Surrogate-model predictions

Within surrogate HSE06, a substitutional W impurity at the In site next to a Cr interstitial defect in bixbyite indium(III) oxide (space group Ia-3, no. 206) (remark: shallow levels aren't counted) is found to have a transition level below conduction band (+2/+1) of 0.12 eV.
Within ML-HSE06, Lu on Sn's site next to S on O's site in rutile SnO2 (space group P42/mnm) (remark: shallow levels aren't counted) is found to have a transition level below conduction band (+1/-1) of 1 eV.
Within estimated HSE06, S on C's site next to interstitial Fe in C (space group Fd-3m) (remark: shallow levels aren't counted) is found to have a transition level below conduction band (+2/+1) of 3.3 eV.
A substitutional Hf impurity at the Ga site next to a substitutional La impurity at the Ga site in beta-gallium(III) oxide (space group C2/m, no. 12) was studied in ML-estimated HSE06 (remark: shallow levels aren't counted), where its transition level below conduction band (+2/+1) equals 3.86 eV.
P on O's site next to Ti on Zr's site in monoclinic ZrO2 (space group P21/c) was studied in ML-estimated HSE06 (remark: shallow levels aren't counted), where its transition level below conduction band (+5/+3) equals 3.1 eV.
Within ML-predicted HSE06, a substitutional Be impurity at the Si site next to a Cl interstitial defect in 4H-silicon carbide (remark: shallow levels aren't counted) is found to have a transition level below conduction band (0/-1) of 2.33 eV.
Within estimated HSE06, a substitutional Mo impurity at the Ga site next to a Ga monovacancy in ZB gallium(III) arsenide (remark: shallow levels aren't counted) is found to have a transition level below conduction band (0/-1) of 1.1 eV.
Within ML-estimated HSE06, Y on Ge's site next to interstitial Cr in rutile GeO2 (space group P42/mnm) (remark: shallow levels aren't counted) is found to have a transition level below conduction band (+1/0) of 0.73 eV.